Compound  Symmetry  System  Functional  Ionization potential (IP) [eV]
Al2Se3  I41md  (110) surface, from the bulk band edges  ML-HSE06 hybrid DFT  6.34
ZrCu2Ca2S5  C2/m  (010)-oriented surface, from the bulk band edges  ML-r2SCAN meta-GGA  4.40
ZrAs2S6  P4_2/m  (100)-oriented surface, from the bulk band edges  ML-r2SCAN meta-GGA  6.26
C22H40N4  P-1  (11-1)-oriented surface, from the bulk band edges  ML-r2SCAN+rVV10  4.63